To the reader: each result here is what a machine-learned model estimates the named functional would give, not a calculation or measurement. Some random noise has been added.

Question: For substitutional Be on the Si site at the interface between Ag3Sb (relaxed from COD 1510041) and Si(111) (remark: an idealized interface), what is the dopant segregation energy in ML-r2SCAN? Answer: -1.4 eV.
The ML-r2SCAN value of the segregation energy (minimum dopant energy over interface sites minus its energy within the semiconductor) for an interface between amorphous HfSiO4 and Si(001) containing an extra Na atom between lattice sites (remark: an idealized interface; a learned potential made the glass) is about -3.50 eV.
The interface segregation energy obtained with ML-r2SCAN for the Al_Si substitutional defect at the Li/SiGe(001) interface (remark: an idealized interface) is -1.09 eV.
We consider Al at an interstitial site at the interface between NbO and Si(111) (remark: an idealized interface), for which the ML-r2SCAN minimum segregation energy (interface minus semiconductor interior, at the most favourable site) is about -2.9 eV.
Using ML-r2SCAN, we find that the best-site segregation energy for the ScRh/Si(001) interface with a single N atom replacing Si (remark: an idealized interface) is about -2.7 eV.
Going by ML-r2SCAN, the solute segregation energy (energy with the dopant at its preferred interface site less that with it in the semiconductor) for one Sn atom in place of a host Si atom at an interface site in the YC2/Si(110) stack (remark: an idealized interface) should be -0.26 eV.
The table lists the ML-r2SCAN segregation energy (energy change on moving the dopant from inside the semiconductor to its most stable interface site) for an extra F atom between lattice sites in the interfacial region of V3Ge/Si(110) (remark: an idealized interface) as -1.1 eV.
When the Ni3Ge/Ge(111) heterointerface hosting a single Sb atom replacing Ge (remark: an idealized interface) is treated with ML-r2SCAN, the segregation energy (best interface site versus semiconductor bulk, negative values favour pile-up) is -1.22 eV.
As for an extra Al atom between lattice sites sitting between the V3Ge film and the SiGe(110) surface (remark: an idealized interface), the interface segregation energy with ML-r2SCAN comes out at about -2.73 eV.
Going by ML-r2SCAN, the solute segregation energy (energy with the dopant at its preferred interface site less that with it in the semiconductor) for the Zn_i defect in the interfacial region of Pt2Ge/Si(111) (remark: an idealized interface) should be -2.3 eV.
ML-r2SCAN dopant segregation energy (positive if the dopant prefers the semiconductor interior to every interface site) for substitutional Se on the Si site at the interface of Ti2In5 on Si(001) (remark: an idealized interface): -2.6 eV.
